Wherever a method is named below, the value is a machine-learned estimate of what it would give, not a calculation or measurement. Some random noise has been added.

We consider the Pd(111)/rutile-type RuO2(100) junction incorporating F at 11.5 atoms per nm² (remark: this method has passed no lab check, and failed one on pairs that react), for which the ML-predicted r2SCAN+rVV10 interfacial work of separation is 1.94 J/m².
Here the work of separation (relaxed, with the impurity staying on whichever surface gives the lower energy) for anti-rutile-type Ti2N(110) covered first with 1.2e15 H atoms per square centimetre and then with Cd(0001) (remark: this method has passed no lab check, and failed one on pairs that react) is given by ML-predicted r2SCAN+rVV10 as 1.1 J/m².
Note on an interstitial Co atom paired with an interstitial Mn atom in InGaZnO4 (IGZO) (No. 10, ordered alloy phase): binding energy (positive if they attract) (between neutral defects) with ML-predicted HSE06 is 0.58 eV.
For reference, the ML-predicted r2SCAN+rVV10 relaxed work of separation (cost per unit area of detaching the film, with the impurity on the more favourable face) for an overlayer of W(110) on Hf-terminated orthorhombic perovskite-type SrHfO3(101) with 3.0 atoms/nm² of S at the buried interface (remark: this method failed a lab check: a work of adhesion's change between two substrates) is 0.7 J/m².
The binding energy Eb (isolated defects minus complex) for neutral pair from neutral constituents that ML-predicted HSE06 assigns to N on Ge's site next to Pd on Ge's site in zinc-blende SiGe (F-43m, an ordered alloy) is 1.4 eV.
Result for a nearest-neighbor Cr_Si–Ni_Ge pair in zinc blende Si₀.₅Ge₀.₅ (an ordered alloy), ML-predicted HSE06 level, binding energy (positive if they attract) (between neutral defects): about 0.8 eV.
Here the binding energy (neutral pair from neutral constituents, isolated defects minus complex) for the (Ga_Zr + Re_Zr) complex in monoclinic zirconium(IV) oxide (P21/c) is given by ML-predicted HSE06 as 1.46 eV.
The ML-predicted r2SCAN+rVV10 result for the impurity-modified work of separation of a layer of Sb(0001) on a substrate of fluorite-type CoSi2(111) with 3.6 atoms of S per square nanometre sandwiched between them (remark: this method has passed no lab check, and failed one on pairs that react) is 0.5 J/m².
Property: segregation energy (final minus initial energy as the dopant leaves the semiconductor interior for the best interface site); system: substitutional Se located at the Si(111)/Ta5Si3 boundary (remark: an idealized interface); ML-predicted r2SCAN value: -2.1 eV.
We consider a film of In(101) on rock salt-type VC(110) with Cl impurities at 8.9e14 cm⁻² at the interface (remark: not checked against measurements), for which the ML-predicted r2SCAN separation energy per unit area (after relaxation, impurity kept on the side that minimizes the energy) is 0.6 J/m².
System: the complex formed by zirconium-site gallium and zirconium-site carbon (GaZr–CZr) in ordered Hf0.5Zr0.5O2 (Pc, ordered alloy phase); functional: ML-predicted HSE06; association energy (> 0 is attractive) for neutral pair from neutral constituents: about 0.3 eV.
The entry for a pair made of arsenic-site oxygen and indium-site zirconium (OAs–ZrIn) in CuAu-type GaInAs2 (ordered mixed crystal) records the ML-predicted HSE06 E_bind for neutral defects (positive if bound) as about 1.0 eV.
The table lists the ML-predicted r2SCAN+rVV10 work of separation (relaxed separated slabs minus the joined interface, per unit area, with the impurity on its preferred side) for Au(111) on C40-type NbSi2(11-21) with 5.2e14 atoms/cm² of H where the two meet (remark: this method has passed no lab check, and failed one on pairs that react) as about 2.1 J/m².
ML-predicted r2SCAN relaxed interfacial work of separation for Ag(001) deposited over an amount of O equivalent to 0.89 ML on rhombohedral MoB2-type MoB2(10-14) (remark: not checked against measurements): 0.7 J/m².
